Surrogate-model predictions

[ML-predicted r2SCAN] Ga2O3 (C2/m), interstitial Ni atom with charge +3, β-phase: long-range migration barrier = 0.62 eV
[ML-estimated HSE06] anatase (TiO2), single S atom replacing O as a nearest neighbour of a vacancy on the Ti sublattice: association energy for S_O(0) + v_Ti(-4) → S_O–v_Ti(-4) = 0.87 eV
[ML-estimated HSE06] rutile GeO2, S_O-V_O complex: neutral complex dissociation energy = 0.51 eV
[ML-predicted HSE06] diamond-cubic Ge (Fd-3m), zinc replacing a germanium atom paired with a hydrogen interstitial: binding energy (positive if they attract) (Zn_Ge(-2) + H_i(+1) → Zn_Ge–H_i(-1)) = 1.1 eV
[ML-estimated HSE06] zinc-blende ZnSe, mobile interstitial Sb carrying total charge +1: migration barrier = 0.63 eV
[surrogate HSE06] bixbyite Y2O3, vacant O site in the first coordination shell of an extra Mn atom between lattice sites (remark: shallow levels aren't counted): thermodynamic charge transition level (+1/0) from the valence band = 4.22 eV
[ML-predicted HSE06] BN (F-43m), F atom at an interstitial site beside Mg in place of one B atom (remark: shallow levels aren't counted): energy of the -1/-2 transition below the conduction band bottom = 3.29 eV
[ML-HSE06] zircon, ZrSiO4, nearest-neighbour pair of Sr occupying one Zr site and a single As atom replacing Si (remark: shallow levels aren't counted): +2/+1 transition level relative to the CBM (downward) = 6.45 eV
[surrogate HSE06] alpha-quartz SiO2 (P3221), first-neighbour pair formed by interstitial K and a single O vacancy: binding energy, neutral complex from neutral partners = 1.57 eV
[ML-estimated HSE06] hexagonal La2O3 (P-3m1), As substituting for La next to Si replacing an O atom: charge-conserving binding energy for As_La(0) + Si_O(0) → As_La–Si_O(0) = 2.67 eV
[ML-predicted HSE06] wurtzite AlN, Sn_Al-Li_i pair: equilibrium binding energy at the conduction band's bottom = 1.22 eV
[ML-HSE06] SiC, interstitial O carrying total charge +2, 4H: migration enthalpy = 3.14 eV
[ML-estimated r2SCAN] diamond, Al_C bound to a nearest-neighbour C vacancy with charge +1: long-range migration barrier = 9.19 eV
[estimated HSE06] θ-Al2O3, first-neighbour pair formed by interstitial Ni and Na substituting for Al (remark: shallow levels aren't counted): thermodynamic -1/-2 level above the valence band = 4.84 eV
[estimated HSE06] zinc-blende ZnS, complex of germanium at a zinc site and a Mn_i interstitial: pair binding energy at total charge +1 = 0.78 eV
[ML-HSE06] hafnon, HfSiO4, nearest-neighbor pair of potassium replacing a silicon atom and a Ge_Si substitution: reaction energy gain for Ge_Si(0) + K_Si(+1) → Ge_Si–K_Si(+1) = 0.22 eV
[ML-estimated r2SCAN] LiTaO3 (R3c), Co migration by the interstitial mechanism, rhombohedral, charge +1: migration enthalpy = 1.21 eV
[ML-predicted r2SCAN] rock-salt ZrN, Fe_N + V_N complex: hopping barrier for long-range diffusion = 3.78 eV
[estimated HSE06] monoclinic HfO2, nearest-neighbor pair of silicon in place of one hafnium atom and molybdenum substituting for hafnium (remark: shallow levels aren't counted): +3/+2 level below the conduction band minimum = 5.48 eV
[ML-predicted r2SCAN] WS2 (P63/mmc), Li migration by the interstitial mechanism, bulk 2H, charge +1: migration enthalpy = 0.62 eV
[ML-predicted HSE06] diamond cubic Si, nearest-neighbour configuration of Fe at an interstitial site and one Be atom in place of a host Si atom (remark: shallow levels aren't counted): transition level above valence band (0/-1) = 0.36 eV
[ML-predicted HSE06] rhombohedral LaAlO3, Mn in place of one La atom next to substitutional S on the O sublattice (remark: shallow levels aren't counted): +4/+2 level below the conduction band minimum = 4.06 eV
[estimated HSE06] wurtzite GaN, 1NN complex of one Si atom in place of a host N atom with Mg substituting for Ga (remark: shallow levels aren't counted): E(+6/+5) − E_VBM = 0.16 eV
[ML-HSE06] 2H-WSe2 (P63/mmc), Fe replacing a W atom paired with O substituting for Se: binding energy (positive if they attract) (Fe_W(-2) + O_Se(0) → Fe_W–O_Se(-2)) = 0.12 eV
[estimated r2SCAN] SnO, interstitial C atom in charge state +2, tetragonal: migration barrier = 1.09 eV
[ML-predicted HSE06] zinc-blende SiGe, empty Ge lattice site with one Be atom in an interstitial position as its nearest neighbour, an ordered alloy: binding energy in the neutral charge state = 2.31 eV
[ML-predicted HSE06] zinc-blende CdTe, Ga_Cd-Mg_Cd complex: binding energy when E_F lies at the valence band's top = 0.06 eV
[surrogate HSE06] In0.5Ga0.5As, with In and Ga in alternate (001) planes (the real alloy is mostly random), O at a site normally held by As adjacent to substitutional Ti on the In site (remark: shallow levels aren't counted): (+2/0) level measured from the valence band maximum = 0.46 eV
[ML-estimated HSE06] wurtzite BeO, nearest-neighbor pair of a N atom at an interstitial site and In in place of one Be atom: binding energy, neutral complex from neutral partners = 5.14 eV
[ML-predicted HSE06] zinc-blende GaAs, F on As's site next to interstitial F: binding energy for E_F pinned at the conduction band's bottom = 1.12 eV
[ML-predicted HSE06] zinc-blende GaSb (F-43m), Ag_Ga-H_i pair: complex binding energy for total charge -1 = 0.91 eV
[estimated HSE06] rock-salt MgO, complex of Y substituting for Mg and In at a site normally held by Mg at nearest-neighbour separation: energy lowering upon pairing, In_Mg(+1) + Y_Mg(+1) → In_Mg–Y_Mg(+2) = -0.47 eV